Rough figures, taken from calculations and perturbed at random

α-quartz SiO2 in P3221, As_Si-As_Si pair; approximate HSE06 (remark: the host may rearrange around As_Si–As_Si(0); the host may rearrange around As_Si–As_Si(-2)); ε(0/-2) above the valence band maximum: 5.81 eV